| crystal | symmetry | system | theory | remark | formation energy at the VBM for charge state 0 [eV] |
|---|---|---|---|---|---|
| BaMgAsF | #129 | substitutional O on the F site, in the growth environment that most promotes this defect | ML-r²SCAN with HSE06 band edges | further charges may be stable | 2.10 |